Machine-learning estimates, not calculations

ML-estimated r2SCAN+rVV10 gives YPt2(111) [Fd-3m] on NiB(010) [Cmcm] a work of separation of 3.3 J/m².